Surrogate-model predictions

Crystal & Symmetry & System & Theory & Result \\
\hline
β-Ga$_2$O$_3$ & C2/m, #12 & Ga vacancy paired with a Li substitutional on Ga & ML-HSE06 & binding energy (positive if they attract) (Li_Ga(-2) + v_Ga(-1) → Li_Ga–v_Ga(-3)) -0.24 eV \\
hexagonal GaN & - & interstitial Cl atom paired with a Ga vacancy & estimated HSE06 & binding energy (positive if they attract) (Fermi level at the valence band's top) 2.33 eV \\
HfO2 & Pca21 & Si on Hf's site next to W on Hf's site & ML-predicted HSE06 & binding energy (positive if they attract) (Si_Hf(+1) + W_Hf(+2) + h⁺ → Si_Hf–W_Hf(+4)) 0.21 eV \\
alpha-Al$_2$O$_3$ & - & Ge substitutional on Al paired with a Fe substitutional on Al & ML-predicted HSE06 & binding energy (positive if they attract) (Fe_Al(-1) + Ge_Al(-1) → Fe_Al–Ge_Al(-2)) -0.19 eV \\